{"compound": "(SiO2)0.71(B2O3)0.245(Al2O3)0.045 glass", "method": "ML-r2SCAN+rVV10", "remark": "a learned potential made the glass", "Young's modulus [GPa]": 47.5}
{"compound": "Y3NiIn3Ge2", "space_group": "P-62m", "method": "ML-DFT (r2SCAN)", "ω_p [eV]": 3.17}